niobium triselenide (NbSe₃) [P2₁/m, No. 11] by ML-HSE06 => estimated Eg 0.00 eV
interface of PbTiO₃ with AgNbO₃ grown on SrZr₀.₅Ti₀.₅O₃(001) by an ML model of a dielectric-dependent hybrid + SOC (remark: this method failed a lab check) => conduction band step from PbTiO₃ to AgNbO₃ -0.38 eV